Rough figures, taken from calculations and perturbed at random

Formula  Symmetry  Case  Theory  Remark  Result
HfO2  Pca21  La_Hf-Mg_Hf complex  approximate HSE06  -  ε(-1/-3) above the valence band maximum 1.66 eV
α-quartz SiO2  -  Ga on Si's site next to Mg on Si's site  approximate HSE06  Ga_Si–Mg_Si(-3) may not be converged  ε(-2/-3) above the valence band maximum 4.93 eV
Hf0.5Zr0.5O2 in hafnia's polar orthorhombic form, with Hf and Zr in alternate (001) planes  -  first-neighbour pair formed by W substituting for Hf and the Sr-on-Hf substitution  approximate HSE06  the host may rearrange around Sr_Hf–W_Hf(+3); the host may rearrange around Sr_Hf–W_Hf(+2)  transition level above valence band (+3/+2) 0.13 eV
hexagonal GaN  -  empty Ga lattice site as a nearest neighbour of the Al-on-Ga substitution  approximate HSE06  -  location of ε(-2/-3) above the valence band edge 2.14 eV